Q: What does ML-r2SCAN give for Ag3CuLa2Sn4 in P-4m2?
A: The ρλ product along the least favorable axis is 32.6 ×10⁻¹⁶ Ω m².

Q: What does ML-r2SCAN give for Au4In3Na3 in Cm?
A: The ρλ product along the least favorable axis is 26.8 ×10⁻¹⁶ Ω m².

Task: estimate the ML-r2SCAN result for FePd6Pt9Rh3Ti3Zn2 in R3m.
Answer: ρλ product along the least favorable axis 41.1 ×10⁻¹⁶ Ω m²

Task: estimate the ML-r2SCAN result for Bi5Co4Cu5Fe2Sc2Y2 in P3m1.
Answer: ρλ product along the least favorable axis 101 ×10⁻¹⁶ Ω m²

Q: What does ML-r2SCAN+rVV10 give for Cr4Sb2PTe in P2/m?
A: The ρλ product along the least favorable axis is 43.4 ×10⁻¹⁶ Ω m².

Task: estimate the ML-r2SCAN result for AsGeLaNi2 in I4mm.
Answer: ρλ product along the least favorable axis 16.1 ×10⁻¹⁶ Ω m²

Task: estimate the ML-r2SCAN+U result for FeNiO6Zn2 in C2/m.
Answer: ρλ product along the least favorable axis 102 ×10⁻¹⁶ Ω m²

Q: What does ML-r2SCAN give for CaY4Pd5 in P4/mmm?
A: The ρλ product along the least favorable axis is 14.7 ×10⁻¹⁶ Ω m².

Q: What does ML-r2SCAN give for CoMgNiPd in Pmmm?
A: The ρλ product along the least favorable axis is 13.6 ×10⁻¹⁶ Ω m².

Q: What does ML-r2SCAN+rVV10 give for Na5Tm5Bi3Sb3 in Imm2?
A: The ρλ product along the least favorable axis is 204 ×10⁻¹⁶ Ω m².

Task: estimate the ML-r2SCAN result for Ga4InPd2 in Immm.
Answer: ρλ product along the least favorable axis 18.0 ×10⁻¹⁶ Ω m²

Q: What does ML-r2SCAN give for Ag2Ir in Pmmn?
A: The ρλ product along the least favorable axis is 29.3 ×10⁻¹⁶ Ω m².